Estimated by a model fitted to DFT

crystal	theory	remark	work of separation [J/m²]
NdSe(100) deposited on Ba$_2$ZnAs$_2$(010)	estimated r²SCAN+rVV10	this method failed a lab check: work of separation	0.59